Estimated by a model fitted to DFT

{"compound": "monoclinic hafnium(IV) oxide", "space_group": "P21/c", "system": "C_O–K_Hf center", "method": "estimated HSE06 hybrid DFT", "pairing energy for EF at the CBM (energy released on pairing) [eV]": -2.08}